Crystal  Method  Remark  Electron barrier from the first layer into the second [eV]
LaAl0.75Y0.25O3/AgTaO3 on SrTiO3(001)  an ML model of a dielectric-dependent hybrid + spin-orbit coupling  this method failed a lab check  -2.43
interface of SrSn0.75Hf0.25O3 with BaTiO3, strained to SrTiO3 (001)  an ML model of a dielectric-dependent hybrid + spin-orbit coupling  this method failed a lab check  -1.50
interface of KNb0.75Ta0.25O3 with SrTiO3, strained to SrTiO3 (001)  an ML model of a dielectric-dependent hybrid + spin-orbit coupling  this method failed a lab check  0.67
interface of β-Ga1.75Al0.25O3 with β-Al1.25In0.25Ga0.5O3, strained to β-Al0.5Ga1.5O3 (010)  an ML model of a dielectric-dependent hybrid + spin-orbit coupling  this method failed a lab check  0.48
interface of NaTaO3 with Ag0.5Na0.5NbO3, strained to SrTiO3 (001)  an ML model of a dielectric-dependent hybrid + spin-orbit coupling  this method failed a lab check  -0.92
interface of KNbO3 with SrZrO3, strained to PbZr0.25Sn0.75O3 (001)  an ML model of a dielectric-dependent hybrid + spin-orbit coupling  this method failed a lab check  2.47
interface of β-AlGaO3 with β-Ga2O3, strained to β-Al0.5In0.25Ga1.25O3 (010)  an ML model of a dielectric-dependent hybrid + spin-orbit coupling  this method failed a lab check  -1.06
interface of β-Al0.75In0.5Ga0.75O3 with β-Ga1.75In0.25O3, strained to β-Ga2O3 (010)  an ML model of a dielectric-dependent hybrid + spin-orbit coupling  this method failed a lab check  -0.19
interface of Sr0.5Ca0.5Zr0.25Ti0.75O3 with BiScO3, strained to SrZr0.75Sn0.25O3 (001)  an ML model of a dielectric-dependent hybrid + spin-orbit coupling  this method failed a lab check  0.49
interface of β-Al0.75In0.5Ga0.75O3 with β-AlGa0.5In0.5O3, strained to β-Al2O3 (−201)  an ML model of a dielectric-dependent hybrid + spin-orbit coupling  this method failed a lab check  0.10
interface of β-Al1.5In0.25Ga0.25O3 with β-Ga0.75Al1.25O3, strained to β-AlGaO3 (010)  an ML model of a dielectric-dependent hybrid + spin-orbit coupling  this method failed a lab check  0.41
interface of KTaO3 with Sr0.5Ba0.5TiO3, strained to Ba0.5Ca0.5HfO3 (001)  an ML model of a dielectric-dependent hybrid + spin-orbit coupling  this method failed a lab check  -0.18
Ca0.5Pb0.5ZrO3/Sr0.5Pb0.5HfO3 on SrTiO3(001)  an ML model of a dielectric-dependent hybrid + spin-orbit coupling  this method failed a lab check  -0.72
interface of PbTiO3 with BaTiO3, strained to LaInO3 (001)  an ML model of a dielectric-dependent hybrid + spin-orbit coupling  this method failed a lab check  -0.02
interface of β-AlGa0.75In0.25O3 with β-Ga0.5Al1.5O3, strained to β-Ga2O3 (001)  an ML model of a dielectric-dependent hybrid + spin-orbit coupling  this method failed a lab check  0.72
interface of AgNbO3 with PbTiO3, strained to NdGaO3 (001)  an ML model of a dielectric-dependent hybrid + spin-orbit coupling  this method failed a lab check  0.51